Machine-learning estimates, not calculations

Compound  Symmetry  System  Method  Remark  Result
alpha-Al2O3  R-3c  beryllium–zirconium defect pair (Be_Al–Zr_Al)  ML-predicted HSE06  shallow levels aren't counted  transition level above valence band (+2/+1) 0.49 eV
rocksalt MgO  -  arsenic–nickel defect pair (As_Mg–Ni_i)  ML-HSE06  -  binding energy (positive if they attract) (between neutral defects) 1.42 eV